Surrogate-model predictions

Calculations on Ti(10-11) (P6_3/mmc) on top of Ta(110) (Im-3m) with ML-predicted r2SCAN+rVV10 yield a work of separation (WoS) of 4.6 J/m².

With ML-predicted r2SCAN+rVV10, we obtain for ZrRh3(111) (Pm-3m) on top of CoAl2O4(111) (Fd-3m) (remark: this method failed a lab check: work of separation) a work of separation (WoS) of 2.3 J/m².

With ML-predicted r2SCAN+rVV10, we obtain for Ru(0001) bonded to RuSi(110) (remark: this method has passed no lab check, and failed one on pairs that react) an interfacial cleavage energy of 4.8 J/m².

Calculations on Ag(100) (Fm-3m) on top of BeO(11-20) (P6_3mc) with ML-predicted r2SCAN+rVV10 (remark: this method failed a lab check: work of separation) yield a work of separation (WoS) of 0.5 J/m².

With ML-predicted r2SCAN+rVV10, we obtain for Bi2Ir2O7(100) (Fd-3m) on top of Ga2O3(01-12) (R-3c) (remark: this method failed a lab check: work of separation) a work of separation (WoS) of 1.3 J/m².

With ML-predicted r2SCAN+rVV10, we obtain for BeSe(110) (F-43m) on top of InTaO4(010) (P2/c) a work of separation (WoS) of 1.2 J/m².

Calculations on I4/mcm TiSb2(112) on I41/amd YSi2(001) with ML-predicted r2SCAN+rVV10 yield a work of separation (WoS) of 1.5 J/m².

With ML-predicted r2SCAN+rVV10, we obtain for ZnF2(100) (P4_2/mnm) on top of Ca4P2O(001) (I4/mmm) a work of separation (WoS) of 1.6 J/m².

With ML-predicted r2SCAN+rVV10, we obtain for Ni2Ge(001) (Pnma) on top of Cu2O(110) (Pn-3m) (remark: this method failed a lab check: work of separation) a work of separation (WoS) of 2.5 J/m².

With ML-predicted r2SCAN+rVV10, we obtain for TiAl(001) (P4/mmm) on top of YP(100) (Fm-3m) a work of separation (WoS) of 3.3 J/m².

Calculations on Pt(001) on Ti-ended Ti2SC(0001) (211 MAX structure) with ML-predicted r2SCAN+rVV10 (remark: this method has passed no lab check, and failed one on pairs that react) yield an interfacial cleavage energy of 6.5 J/m².

Calculations on Cu(100) (Fm-3m) on top of PbClF(001) (P4/nmm) with ML-predicted r2SCAN+rVV10 (remark: this method failed a lab check: work of separation) yield a work of separation (WoS) of 0.6 J/m².